Machine-learning estimates, not calculations

{"compound": "P-62m NaO(10-10) on I4/mcm Ba3SiO5(001)", "method": "surrogate r²SCAN+rVV10", "ideal work of separation (W_sep) [J/m2]": 0.9}
{"compound": "cubic Li (110)/cubic Bi2Ir2O7 (110) interface", "method": "surrogate r²SCAN+rVV10", "ideal work of separation (W_sep) [J/m2]": 3}